Rough figures, taken from calculations and perturbed at random

crystal; space group; case; functional; remark; result
bulk 2H-WSe2; -; F interstitial, q = -1; approximate HSE06; r2SCAN's barrier changed by -0.10 eV from the smaller supercell to the larger, so it may not be converged in the cell's size; energy barrier for diffusion (excluding formation) (within the (0 0 1) plane) 1.34 eV
Sc2O3; Ia-3; Zr_Sc + V_Sc complex in charge state -2, bixbyite; approximate r2SCAN; -; migration barrier (in all three dimensions) 2.83 eV
rock-salt MgO; -; Br_int [+1]; approximate r2SCAN; The lowest form's or the saddle's largest moves, in the smaller cell and then in HSE06, add up to over 0.8 Å, so HSE06's value is less sure; energy barrier for diffusion (excluding formation) (in all three dimensions) 1.19 eV
InP; -; substitutional Zr on the In sublattice diffusing with a In vacancy carrying total charge -2, zinc-blende; approximate r2SCAN; -; migration barrier (in all three dimensions) 1.76 eV